Values estimated by a neural network:

Calculations on a (001)-oriented orthorhombic BaPd5Si2 surface (space group Immm) with ML-r2SCAN yield a surface formation energy of 1.03 J m⁻². Calculations on trigonal Mg2ZnP2 (space group P3m1) with ML-r2SCAN yield a modulus of elasticity in shear of 35.3 GPa.